| crystal | method | remark | unrelaxed Wad [J/m2] |
|---|---|---|---|
| film of SbHf on a-HfO2 | ML-DFT (r2SCAN) | a learned potential made the glass | 1.68 |
| film of crystalline LaWC2 on a-Al2O3, with 7 O/nm² at the interface | ML-DFT (r2SCAN) | a learned potential made the glass | 2.07 |
| film of Ta3Ga on a-SiO2 | ML-DFT (r2SCAN) | a learned potential made the glass | 1.15 |
| film of Ni3Mn on a-ZrO2 | ML-DFT (r2SCAN) | a learned potential made the glass | 1.88 |
| film of HIr on a-HfSiO4 | ML-DFT (r2SCAN) | a learned potential made the glass | 1.04 |
| Ni3Mo on amorphous ZrO2 with 7 O/nm² between them | ML-DFT (r2SCAN) | a learned potential made the glass | 2.77 |
| largely disordered Ru3Sr on amorphous Al2O3 | ML-DFT (r2SCAN) | a learned potential made the glass | 3.06 |
| film of largely disordered Ru3Pb on a-HfO2 | ML-DFT (r2SCAN) | a learned potential made the glass | 1.00 |
| Zr3Mo on amorphous SiO2 | ML-DFT (r2SCAN) | a learned potential made the glass | 2.97 |
| film of crystalline BaTiN2 on a-HfO2, with 7 O/nm² at the interface | ML-DFT (r2SCAN) | a learned potential made the glass | 3.28 |
| crystalline W3MoN4 on amorphous HfO2 with 4.5 O/nm² between them | ML-DFT (r2SCAN) | a learned potential made the glass | 4.08 |
| film of PtV on a-HfO2 | ML-DFT (r2SCAN) | a learned potential made the glass | 2.92 |
| film of crystalline Hf3Zr on a-Al2O3 | ML-DFT (r2SCAN) | a learned potential made the glass | 4.04 |
| Au3Mg on amorphous SiO2 | ML-DFT (r2SCAN) | a learned potential made the glass | 0.77 |
| film of crystalline Mo3Ta on a-ZrO2 | ML-DFT (r2SCAN) | a learned potential made the glass | 2.99 |
| film of crystalline V3AlN4 on a-SiO2 | ML-DFT (r2SCAN) | a learned potential made the glass | 0.85 |